interface of InP with In0.375Al0.625As0.6875P0.3125, (001) orientation, at the in-plane lattice constant of Ge by ML-HSE06 with spin–orbit coupling (remark: this method failed a lab check) => electron barrier from the first layer into the second 0.41 eV
interface of In0.0625Ga0.9375As0.5625Sb0.4375 with GaSb0.125As0.875, (001) orientation, at the in-plane lattice constant of GaAs by ML-HSE06 with spin–orbit coupling (remark: this method failed a lab check) => electron barrier from the first layer into the second -0.15 eV
USe2Br2 (C2/m) by ML-r²SCAN+rVV10 => hole mass 8.0 m_e
Ga4Sb3P (P-43m), absolute temperature 300 K by ML-r²SCAN+rVV10 => isotopically pure lattice thermal conductivity 24.9 W/(m K)